Machine-learning estimates, not calculations

ML-HSE06 predicts that F on O's site next to interstitial Fe in Si2N2O in Cmc21 has a binding energy (positive if they attract) (F_O(-1) + Fe_i(0) → F_O–Fe_i(-1)) of 0.74 eV.

estimated HSE06 gives Si migration by the interstitial mechanism in GaAs in F-43m (zinc-blende, charge +1) a migration barrier of 0.92 eV.

estimated HSE06 gives Cu on B's site next to a vacancy of B in h-BN in P63/mmc a binding energy (positive if they attract) (Cu_B(-1) + v_B(-1) → Cu_B–v_B(-2)) of 1.44 eV.

ML-estimated HSE06 gives As_Ca-Fᵢ in cubic calcium fluoride a binding energy (positive if they attract) (As_Ca(+1) + F_i(-1) → As_Ca–F_i(0)) of 1.21 eV.

ML-predicted HSE06 predicts that Ti_Hf-W_Hf in monoclinic HfZrO₄ (HZO) in Pc (long-range-ordered alloy) has a binding energy (positive if they attract) (between neutral defects) of 0.11 eV.

ML-estimated HSE06 predicts that O on C's site next to interstitial K in C in Fd-3m (remark: shallow levels aren't counted) has a transition level above valence band (0/-1) of 3.48 eV.

ML-predicted r2SCAN gives Co interstitial migration in rhombohedral LAO in R-3c (q=0) a migration barrier of 1.44 eV.

ML-estimated HSE06 gives interstitial Li next to interstitial Si in diamond cubic Si in Fd-3m a binding energy (positive if they attract) (Li_i(+1) + Si_i(0) → Li_i–Si_i(+1)) of 0.66 eV.